These calculated values have been blurred a little, so none is exact.

For a C-for-S substitution neighboring an O-for-S substitution in 2H-molybdenum disulfide (P6$_3$/mmc) (remark: C_S–O_S(-1) has its parts in two layers; at or just beyond a band edge in HSE06), the approximate HSE06 (-/2-) charge transition level above the VBM is 1.69 eV.
For an In vacancy in bixbyite indium oxide (Ia-3) (remark: v_In(+2) can rearrange into a lower defect; the host may rearrange around v_In(+2); the host may rearrange around v_In(+1)), the approximate PBE0 (2+/+) charge transition level above the VBM is 1.1 eV.
The approximate r²SCAN prediction for the (2-/4-) charge transition level above the VBM of an interstitial H atom neighboring the N self-interstitial in w-aluminum nitride (remark: H_i–N_i(-4) may not be converged) is 4.8 eV.
With the approximate r²SCAN functional, the (4-/5-) charge transition level above the VBM for B on Si's site next to a vacancy of O in HfSiO4 (I41/amd) (remark: B_Si–v_O(-4) has rearranged away from the named sites; some electrons of B_Si–v_O(-4) may be the host's own; B_Si–v_O(-4) may not be converged; B_Si–v_O(-5) has rearranged away from the named sites; some electrons of B_Si–v_O(-5) may be the host's own; B_Si–v_O(-5) may not be converged) works out to 6.12 eV.
According to approximate PBE0, the (-/2-) charge transition level above the VBM for a Sn-for-Si substitution neighboring a Si vacancy in α-quartz silica (remark: Sn_Si–v_Si(-1) can rearrange into a lower defect; Sn_Si–v_Si(-2) can rearrange into a lower defect; Sn_Si–v_Si(-2) may not be converged; Sn_Si–v_Si can rearrange into a lower defect) equals 5.40 eV.
[approximate HSE06] The (-/2-) charge transition level above the VBM for a Hf-for-Si substitution neighboring a Mg-for-Si substitution in alpha-quartz silica is about 3.3 eV.
In the approximate r²SCAN description of a F-for-O substitution neighboring a Zr-for-Al substitution in alpha-alumina (R-3c), the (2+/+) charge transition level above the VBM is about 4.56 eV.
The approximate HSE06 number for the (2+/+) charge transition level above the VBM of a Si-for-Zn substitution neighboring a Zn vacancy in B4 zinc oxide is -0.2 eV.
Method: approximate PBE0; property: (0/2-) charge transition level above the VBM; structure: a La-for-Zr substitution neighboring a N-for-O substitution in HZO (HfZrO$_4$) (Pc, an ordered alloy); value: 3.0 eV.
The approximate HSE06 functional places the (0/-) charge transition level above the VBM for a B-for-Mg substitution neighboring a F-for-O substitution in magnesium oxide (MgO) (Fm-3m) (remark: B_Mg–F_O can rearrange into a lower defect) at about 5.73 eV.
Property: (2+/+) charge transition level above the VBM; system: a Hf-for-Y substitution neighboring the O self-interstitial in cubic yttrium oxide (Ia-3); approximate r²SCAN value: 0.22 eV.
The approximate HSE06 number for the (3+/2+) charge transition level above the VBM of F on O's site next to N on O's site in rhombohedral LaAlO3 (R-3c) (remark: the host may rearrange around F_O–N_O(+3); the host may rearrange around F_O–N_O(+2)) is about 0.95 eV.
The entry for an Al-for-Hf substitution neighboring a Ta-for-Hf substitution in baddeleyite-type hafnium oxide records the approximate PBE0 (+/0) charge transition level above the VBM as about 1.0 eV.
According to approximate r²SCAN, the (0/-) charge transition level above the VBM for a C-for-O substitution neighboring a Zn-for-Ga substitution in monoclinic gallium oxide equals about 2.4 eV.
The approximate PBE0 (2+/+) charge transition level above the VBM for an Al-for-Hf substitution neighboring an Y-for-Hf substitution in hafnium oxide (HfO$_2$) (Pca2$_1$) (remark: the host may rearrange around Al_Hf–Y_Hf(+2); the host may rearrange around Al_Hf–Y_Hf(+1)) is about 1.1 eV.
Based on approximate r²SCAN, the (4+/0) charge transition level above the VBM for a C-for-N substitution neighboring a Mg-for-Al substitution in wurtzite aluminum nitride (remark: C_N–Mg_Al(+4) can rearrange into a lower defect; C_N–Mg_Al(+4) may not be converged) is estimated at about 0.34 eV.
We report the approximate HSE06 (-/2-) charge transition level above the VBM for a Ga-for-Al substitution neighboring a Li-for-Al substitution in wurtzite aluminum nitride as 1.58 eV.
Property: (0/-) charge transition level above the VBM; system: a Sr-for-Hf substitution neighboring an Y-for-Hf substitution in HZO (HfZrO$_4$) (Pc, an ordered alloy); approximate r²SCAN value: 0.5 eV.
